Estimates for ideal, clean interfaces

Within surrogate r²SCAN+rVV10, I4/mmm TiGa3(112) on P2/c InNbO4(110) (remark: this method failed a lab check: work of separation) is found to have an interface separation energy of 1.43 J m⁻².
Within surrogate r²SCAN+rVV10, monoclinic Ag2SiS3(001) on top of cubic CdTe(110) is found to have an interface separation energy of 0.28 J m⁻².
Within surrogate r²SCAN+rVV10, α-W(110) on top of cubic LuMg(111) is found to have an interface separation energy of 3.21 J m⁻².
cubic C(111) on top of rhombohedral RbLaO2(0001) was studied in surrogate r²SCAN+rVV10, where its interface separation energy equals 0.43 J m⁻².
tetragonal Ni3P(101) on top of orthorhombic FeAl3Si2(110) was studied in surrogate r²SCAN+rVV10, where its interface separation energy equals 3.56 J m⁻².
Fm-3m Pt(111) on R-3m Al4C3(0001) was studied in surrogate r²SCAN+rVV10 (remark: this method failed a lab check: work of separation), where its interface separation energy equals 2.37 J m⁻².
rhombohedral Bi2Se3(0001) on top of P-AuBr(001) was studied in surrogate r²SCAN+rVV10, where its interface separation energy equals 0.19 J m⁻².
Within surrogate r²SCAN+rVV10, tetragonal MoB(001) on top of cubic YSb(100) is found to have an interface separation energy of 2.08 J m⁻².
cubic Fe4N(100) on top of cubic SrZrO3(100) was studied in surrogate r²SCAN+rVV10 (remark: this method failed a lab check: work of separation), where its interface separation energy equals 2.34 J m⁻².
tetragonal InGaAs2(100) [zincblende (110)] on top of monoclinic BaBiO3(10-1) was studied in surrogate r²SCAN+rVV10, where its interface separation energy equals 1.66 J m⁻².
Within surrogate r²SCAN+rVV10, Fm-3m RbCl(110) on F-43m VFeSb(110) is found to have an interface separation energy of 0.51 J m⁻².
A15 Nb3Au(111) on top of cubic Cs2TeBr6(111) was studied in surrogate r²SCAN+rVV10 (remark: this method failed a lab check: work of separation), where its interface separation energy equals 1.56 J m⁻².
tetragonal BaHfN2(001) on top of cubic RbF(100) was studied in surrogate r²SCAN+rVV10, where its interface separation energy equals 0.83 J m⁻².
P4/mmm TiAl(110) on Fm-3m PaAs(100) was studied in surrogate r²SCAN+rVV10, where its interface separation energy equals 2.62 J m⁻².
tetragonal CuGaSe2(110) on top of cubic ScPtSb(110) was studied in surrogate r²SCAN+rVV10, where its interface separation energy equals 1.12 J m⁻².
Within surrogate r²SCAN+rVV10, Fm-3m Pt(111) on Cmc21 K2Se3(110) (remark: this method failed a lab check: work of separation) is found to have an interface separation energy of 1.64 J m⁻².
P213 PdGa(110) on Pm-3m LuPd(100) was studied in surrogate r²SCAN+rVV10, where its interface separation energy equals 3.41 J m⁻².
Within surrogate r²SCAN+rVV10, orthorhombic ScSi(010) on top of tetragonal AgInSe2(101) (remark: this method failed a lab check: work of separation) is found to have an interface separation energy of 1.43 J m⁻².
Within surrogate r²SCAN+rVV10, Pm-3m TmIn3(111) on Cmcm Zr3AlN(001) is found to have an interface separation energy of 2.55 J m⁻².
tetragonal FePt(101) on top of tetragonal Mo2N(101) was studied in surrogate r²SCAN+rVV10, where its interface separation energy equals 4.2 J m⁻².
Within surrogate r²SCAN+rVV10, hexagonal Ru(0001) on top of body-centered cubic Nb(100) is found to have an interface separation energy of 5.05 J m⁻².
cubic BeS(111)B on top of rhombohedral InSe(0001) was studied in surrogate r²SCAN+rVV10, where its interface separation energy equals 0.39 J m⁻².
orthorhombic MgSiN2(100) on top of rhombohedral RbTmS2(10-11) was studied in surrogate r²SCAN+rVV10, where its interface separation energy equals 1.03 J m⁻².
cubic TmAu(110) on top of rhombohedral LiPb(11-20) was studied in surrogate r²SCAN+rVV10, where its interface separation energy equals 1.71 J m⁻².